Neural-network predictions for possibly hypothetical materials (not calculations):

BiAgO2 (C2/c) by ML-r2SCAN meta-GGA (remark: without LO-TO splitting) => maximum zone-center phonon frequency (no LO-TO splitting) 566 cm-1
Ca2 O7 Rb2 Si2 (No. 34) by ML-r2SCAN meta-GGA (remark: without LO-TO splitting) => maximum zone-center phonon frequency (no LO-TO splitting) 1025 cm-1
LiMg2Si4As7 (P21) by ML-r²SCAN+rVV10 (remark: without LO-TO splitting) => maximum zone-center phonon frequency (no LO-TO splitting) 437 cm-1
Y17CrZr6O36 (P1) by ML-r2SCAN meta-GGA (remark: without LO-TO splitting) => maximum zone-center phonon frequency (no LO-TO splitting) 648 cm-1
Bi2 O12 P1 Si2 V1 (No. 38) by ML-r²SCAN+rVV10 (remark: without LO-TO splitting) => maximum zone-center phonon frequency (no LO-TO splitting) 1163 cm-1
YTc2Si2 (I4/mmm) by ML-r2SCAN meta-GGA (remark: without LO-TO splitting) => maximum zone-center phonon frequency (no LO-TO splitting) 406 cm-1
La1 P5 (No. 186) by ML-r2SCAN meta-GGA (remark: without LO-TO splitting) => maximum zone-center phonon frequency (no LO-TO splitting) 489 cm-1
Pd1 S4 Sc2 (No. 12) by ML-r2SCAN meta-GGA (remark: without LO-TO splitting) => maximum zone-center phonon frequency (no LO-TO splitting) 370 cm-1
As4 Cd2 Ge1 Si1 (No. 82) by ML-r²SCAN+rVV10 (remark: without LO-TO splitting) => maximum zone-center phonon frequency (no LO-TO splitting) 381 cm-1
As6 Cd2 Mg2 S1 Si3 (No. 1) by ML-r²SCANh (remark: without LO-TO splitting) => maximum zone-center phonon frequency (no LO-TO splitting) 431 cm-1
Mg3 O2 Se1 (No. 9) by ML-r2SCAN meta-GGA (remark: without LO-TO splitting) => maximum zone-center phonon frequency (no LO-TO splitting) 557 cm-1
K2 O2 (No. 64) by ML-r2SCAN meta-GGA (remark: without LO-TO splitting) => maximum zone-center phonon frequency (no LO-TO splitting) 822 cm-1
Ir1 O6 Sb2 (No. 136) by ML-r2SCAN meta-GGA (remark: without LO-TO splitting) => maximum zone-center phonon frequency (no LO-TO splitting) 702 cm-1
Al1 C4 Li1 N8 Sr2 (No. 50) by ML-r²SCANh (remark: without LO-TO splitting) => maximum zone-center phonon frequency (no LO-TO splitting) 2288 cm-1
CaLu2MnO6 (R3) by ML-r²SCAN+U (remark: without LO-TO splitting) => maximum zone-center phonon frequency (no LO-TO splitting) 653 cm-1
Pb2HgO2F2 (C2/m) by ML-r²SCAN+rVV10 (remark: without LO-TO splitting) => maximum zone-center phonon frequency (no LO-TO splitting) 560 cm-1
Sc2Ta15Al3O45 (P21) by ML-r²SCANh (remark: without LO-TO splitting) => maximum zone-center phonon frequency (no LO-TO splitting) 1003 cm-1
Na2Li2Ge2MoWN8 (I-4) by ML-r2SCAN meta-GGA (remark: without LO-TO splitting) => maximum zone-center phonon frequency (no LO-TO splitting) 968 cm-1
Bi2 Ge2 Nb2 O15 Y2 (No. 14) by ML-HSE06 hybrid DFT (remark: without LO-TO splitting) => maximum zone-center phonon frequency (no LO-TO splitting) 897 cm-1
Ba3FeMoO7 (I4mm) by ML-r²SCAN+U (remark: without LO-TO splitting) => maximum zone-center phonon frequency (no LO-TO splitting) 706 cm-1
CaGe3S4 (R-3m) by ML-r2SCAN meta-GGA (remark: without LO-TO splitting) => maximum zone-center phonon frequency (no LO-TO splitting) 301 cm-1
Ag1 In1 Se4 Zn2 (No. 82) by ML-r²SCANh (remark: without LO-TO splitting) => maximum zone-center phonon frequency (no LO-TO splitting) 224 cm-1
Cs3 Ga3 In3 P13 (No. 9) by ML-r2SCAN meta-GGA (remark: without LO-TO splitting) => maximum zone-center phonon frequency (no LO-TO splitting) 433 cm-1
Fr1 O8 P2 U1 (No. 164) by ML-r²SCAN+U (remark: without LO-TO splitting) => maximum zone-center phonon frequency (no LO-TO splitting) 1224 cm-1